Estimates, from a fitted model

# ML-estimated refractive index; ML-estimated energy gap [eV]
InIO = 2.24 2.6
CoBr3 = 2.37 1.8
NiTl2S2O14H12 = 1.62 4.4
Mo2Ho2Na4H8O15 = 1.74 3.8
HgClI = 2.16 3.1
Br6Na2Pt = 2.05 1.7
Na2BH4BrO4 = 1.55 5.9
tetragonal Na2ZnF4H4O2 (P4_2/mnm) = 1.39 7.0